InAs0.9375Sb0.0625/In0.5Al0.5As on InP(001) by ML-HSE06 + spin-orbit coupling (remark: this method failed a lab check) → hole barrier from the first layer into the second 0.51 eV
amorphous Si₀.₅₅La₀.₃₃Mg₀.₁₂O₁.₇₁₅ by ML-r2SCAN (remark: a learned potential made the glass) → estimated gap with tail states 4.53 eV
double perovskite Sr₂YSbO₆, Mg_{Y} defect, at the allowed chemical potentials that minimize its formation energy by ML-r2SCAN with HSE06 band edges (remark: further charges may be stable) → formation energy with Fermi level in mid gap -0.61 eV
LiGaP₄O₁₂ (No. 60) by ML-HSE06+D3 → estimated band gap 7.49 eV
(106)-oriented WLi₂Si₄Se surface (No. 119) by ML-r2SCAN → work function 4.16 eV
Ga₈SbTe₃As₉ (No. 51), C_{Sb} defect by ML-r2SCAN with HSE06 band edges (remark: further charges may be stable) → transition level above valence band (0/-1) 0.03 eV
amorphous In₆₅Mo₃₅ by ML-r2SCAN (remark: a learned potential made the glass; the modulus is about 15% above a fully relaxed glass's) → Young's modulus 65 GPa
(13̄2)-oriented LiAg₁₅Ga₁₆Te₈S₂₄ surface (No. 1) by ML-r2SCAN → surface energy 0.40 J/m²
amorphous Si97Zr3 oxynitride with 25% N by ML-r2SCAN+rVV10 (remark: a learned potential made the glass) → formation energy -2.42 eV/atom
(100)-oriented MgZn₂TeSe₂ surface (No. 4) by ML-r2SCAN+rVV10 → ionization potential 6.08 eV
Pt₂Ga₃/GaAs (110) Schottky contact by ML-r2SCAN with HSE06 band edges (remark: this method failed a lab check) → electron barrier 0.77 eV
La₂GeMnO₆ (No. 12) by ML-r2SCAN+U → mean electron effective mass 1.13 electron masses
amorphous Si₀.₈B₀.₁₂Ca₀.₀₈O₁.₈₆ by ML-r2SCAN+rVV10 (remark: a learned potential made the glass) → formation energy -2.95 eV/atom
(102)-oriented CuAlC₂P₄ surface (No. 121) by ML-r2SCAN+rVV10 → ionization potential 5.03 eV
amorphous SiO₂/HfO₂ gate stack with 75% Ta–25% Pm oxide dipole layer by ML-r2SCAN (remark: a learned potential made the glass; this method failed a lab check; the HfO2 is largely crystalline) → threshold shift -0.214 V
Zr3B4 (Immm) by ML-r2SCAN → mean linear thermal expansion at 300 K 5.6 ppm/K